# Neural-network predictions for real and hypothetical materials (not calculations)

[ML-DFT (r2SCAN)] Ba2 In1 Zn2 (C2/c, No. 15), (11-1) face: work function Φ = 2.39 eV